ErAu on Ge(111) by ML-r2SCAN meta-GGA -> interface energy E_int 0.09 J/m²
Cs3Bi2V3O12 [C2/c] by ML-r2SCAN meta-GGA -> hole effective mass 6.9 m0